Surrogate-model predictions

I4/mmm Th2N2Te(103) on Fm-3m SnF3(110); estimated r2SCAN+rVV10; work of interfacial separation: 1.18 J/m²
Cs<sub>2</sub>O(0001) grown on GaPO<sub>4</sub>(0001); estimated r2SCAN+rVV10; work of interfacial separation: 1.14 J/m²
cubic TaN(100) grown on LuMg(111); estimated r2SCAN+rVV10; work of interfacial separation: 2.47 J/m²
TmNiSb(110) grown on PtS<sub>2</sub>(0001); estimated r2SCAN+rVV10; work of interfacial separation: 1.37 J/m²
Pt(001) on Ti-ended Ti5Si3(0001) (Mn5Si3 structure); estimated r2SCAN+rVV10 (remark: this method has passed no lab check, and failed one on pairs that react); work of separation (WoS): 5.86 J/m²
NiSi<sub>2</sub>(111) (fluorite structure) covered by Tl(0001); estimated r2SCAN+rVV10 (remark: this method has passed no lab check, and failed one on pairs that react); work of separation (WoS): 1.23 J/m²
Pd(110) grown on InS(100); estimated r2SCAN+rVV10 (remark: this method failed a lab check: work of separation); work of interfacial separation: 1.87 J/m²
Zr<sub>5</sub>Te<sub>4</sub>(110) grown on NbSe<sub>2</sub>(0001); estimated r2SCAN+rVV10; work of interfacial separation: 1.05 J/m²
LaCuOSe(100) grown on Rb<sub>2</sub>S<sub>3</sub>(110); estimated r2SCAN+rVV10; work of interfacial separation: 0.45 J/m²
Fm-3m Pt(111) on R-3c GaF3(0001); estimated r2SCAN+rVV10 (remark: this method failed a lab check: work of separation); work of interfacial separation: 1.17 J/m²
MnPt(001) grown on LaSn<sub>3</sub>(110); estimated r2SCAN+rVV10; work of interfacial separation: 2.59 J/m²
Ca(110) grown on RuAs<sub>2</sub>(010); estimated r2SCAN+rVV10 (remark: this method failed a lab check: work of separation); work of interfacial separation: 2.44 J/m²
HfN(001) (rock salt structure) covered by Tl(0001); estimated r2SCAN+rVV10 (remark: this method has passed no lab check, and failed one on pairs that react); work of separation (WoS): 1.44 J/m²
Ti<sub>2</sub>GaN(0001) grown on hexagonal NbN(10-12); estimated r2SCAN+rVV10; work of interfacial separation: 4.81 J/m²
Hf<sub>3</sub>Te<sub>2</sub>(001) grown on MnAl(201); estimated r2SCAN+rVV10; work of interfacial separation: 0.8 J/m²
WO<sub>2</sub>(100) (tugarinovite structure) covered by K(110); estimated r2SCAN+rVV10 (remark: this method has passed no lab check, and failed one on pairs that react); work of separation (WoS): 0.83 J/m²
F-43m AlSb(110) on Pnma GeS(001); estimated r2SCAN+rVV10; work of interfacial separation: 0.43 J/m²
CoPt(100) grown on Ni<sub>2</sub>Si(100); estimated r2SCAN+rVV10; work of interfacial separation: 4.59 J/m²
P63/mmc Ta2AlC(0001) on P6/mmm AlB2(10-11); estimated r2SCAN+rVV10; work of interfacial separation: 4.73 J/m²
Ta<sub>2</sub>Se<sub>3</sub>(10-1) grown on Nb<sub>2</sub>Se<sub>3</sub>(10-1); estimated r2SCAN+rVV10; work of interfacial separation: 0.69 J/m²
hexagonal Co(0001) grown on PdTe(10-10); estimated r2SCAN+rVV10; work of interfacial separation: 1.92 J/m²
Fm-3m HgPo(100) on Fm-3m CsF(100); estimated r2SCAN+rVV10 (remark: this method failed a lab check: work of separation); work of interfacial separation: 0.34 J/m²
P6/mmm YGa2(0001) on P4/mmm K2PtCl4(001); estimated r2SCAN+rVV10 (remark: this method failed a lab check: work of separation); work of interfacial separation: 2.33 J/m²
HfB<sub>2</sub>(10-11) grown on Cr<sub>2</sub>AlC(10-10); estimated r2SCAN+rVV10; work of interfacial separation: 2.4 J/m²